Calculated results with some random noise added

{"formula": "wurtzite AlN", "case": "S on N's site next to Y on Al's site", "xc": "approximate HSE06", "remark": "at or just beyond a band edge in HSE06", "transition level above valence band (0/-1) [eV]": 6.12}
{"formula": "2H-MoS2", "case": "extra, interstitial H atom", "xc": "approximate HSE06", "thermodynamic +1/0 level above the valence band [eV]": 1.72}